Rough figures, taken from calculations and perturbed at random.

For substitutional Mg on the Ga or In site at the In0.25Ga0.75As/GaAs(001) heterointerface (areal density 1.56 × 10¹⁴ cm⁻²), the approximate r²SCAN interface segregation energy with respect to a bulk-like site in GaAs is about -0.22 eV.
Approximate r²SCAN predicts the interface segregation energy with respect to a bulk-like site in In0.5Al0.5As for substitutional Sb on the As or P site at the In0.5Al0.5As/InP(001) heterointerface (areal density 1.43 × 10¹⁴ cm⁻²) to be about -0.02 eV.
In the approximate HSE06 description of Cl as an interstitial at the interface of Ge on Si(110) (1.59×10¹⁴ per cm²) (remark: another sort of site lies lower), the segregation energy from bulk Si is -0.13 eV.
For a system consisting of Bi in place of As at the interface of In0.5Al0.5As on In0.5Ga0.5As(001) (1.44×10¹⁴ per cm²), the approximate r²SCAN interface segregation energy with respect to a bulk-like site in In0.5Al0.5As is about -0.11 eV.
Within approximate r²SCAN, the interface segregation energy with respect to a bulk-like site in In0.5Ga0.5P for Zn substituting for Al, Ga or In at the In0.5Al0.5P/In0.5Ga0.5P(001) interface (areal density 0.78 × 10¹⁴ cm⁻²) comes to about 0.02 eV.
